Surrogate-model predictions

We ran surrogate r2SCAN+rVV10 on Fe3Si (110) (Fm-3m) on a VRh3 (100) (Pm-3m) substrate and found that its work of separation is 5.13 J/m². We ran surrogate r2SCAN+rVV10 on NiAl(110) on RuB2(210) (ruthenium diboride structure) (remark: this method has passed no lab check, and failed one on pairs that react) and found that its work of separation is 3.22 J/m².